These calculated values have been blurred a little, so none is exact.

Within the approximate r2SCAN approximation, the ε(0/−) − Ev for the vacancy-O pair (Vac_S–O_S) in tungstenite (WS2) (P6_3/mmc) takes the value about 1.2 eV.
Estimated ε(+/0) − Ev for the F-Cu pair (F_O–Cu_Zn) in wurtzite ZnO (approximate PBE0): about 2.96 eV.
Estimated ε(−/3−) − Ev for Al on Zr's site next to Mg on Zr's site in monoclinic ZrO2 (P21/c) (remark: the host may rearrange around Al_Zr–Mg_Zr(-1)) (approximate PBE0): about 2.52 eV.
The approximate HSE06 functional places the ε(2+/+) − Ev for the N-N pair (N_O–N_O) in α-Al2O3 (R-3c) at 1.97 eV.
Checked the approximate HSE06 ε(0/−) − Ev for Ge on Si's site in alpha-quartz SiO2 (P3221) and got about 7.51 eV.
For the ε(+/0) − Ev of the vacancy-Al pair (Vac_Si–Al_Si) in 3C-SiC (F-43m) (remark: Al_Si–v_Si(+1) can rearrange into a lower defect; Al_Si–v_Si(0) can rearrange into a lower defect; Al_Si–v_Si can rearrange into a lower defect), approximate HSE06 yields 0.16 eV.
At the approximate PBE0 level, the ε(−/3−) − Ev for a native N interstitial (N_i) in 2H-AlN is about 5.13 eV.
